Estimates, from a fitted model

# ML-estimated band gap [electronvolts]; ML-estimated thermal expansion coefficient [10⁻⁶ K⁻¹]; ML-estimated heat conductivity [W/m·K]; ML-estimated volume per atom V₀ [Å³]
Ca3Mg3Mo5O19 is 3.99 9.3 2.5 14.00
InCsSe3 is 2.04 21.8 0.53 33.5
Sn2Nb3Ca3Li3S16 is 1.76 15.0 1.2 21.6
Bi1.85La0.15Se3 is 0.48 15.2 0.70 28.5
Na4Tl2S3 is 2.35 27.6 1.2 24.7
Ru0.96Ir0.04Se2 is 0.84 8.7 9 17.35
SiW2O6 is 1.18 5.2 7.9 10.66
Na2Ga1.25In0.75SnS6 is 2.73 13.6 1.2 25.0
SrLa6Ge5Se9O11 is 2.57 10.7 1.3 20.3
SrScPO is 1.80 12.2 3.7 19.18
Zn1.12Cd1.88P2 is 0.92 14.8 2.1 20.7
Ga1.9Sn0.1O3 is 4.92 6.8 7.3 10.67
CdKBr3 is 4.05 30.2 0.56 30.3
Dy2GdLi3Cl12 is 5.91 21.9 1.3 23.3
Cs3P2H10CCl2O11 is 6.14 29.5 0.79 14.40
C2Se is 2.71 25.7 9 19.37